Formula  Space group  Functional  Bulk resistivity times mean free path along the axis where the product is largest [×10⁻¹⁶ Ω m²]
Y3Zn4Sn4  Immm  ML-r²SCAN  34.5
Ga$_4$RuPt$_2$Y  R-3m  ML-r²SCAN  40.4
Pt$_3$Pd$_4$Mo$_2$  P-1  ML-r²SCAN  19.6
VMgGe$_{14}$  P4/mmm  ML-r²SCAN  75
AgBa$_8$Si$_2$P  P2/m  ML-r²SCAN  207
Mg5Ta3Ti2Ir10  Fmm2  ML-r²SCAN  88
Sn$_2$PtMg  C2  ML-r²SCAN  33.4
Al$_2$NbTi$_3$Sr$_6$  R-3m  ML-r²SCAN  90
Mg6IrZn5  P2/m  ML-r²SCAN  17.5
V2Ni4Sb5Pd4N5  R3m  ML-r²SCAN  57
ScHf3C4  P2/c  ML-r²SCAN  14.9
Sc$_3$CuGe$_3$Sn$_2$  P-62m  ML-r²SCAN  25.4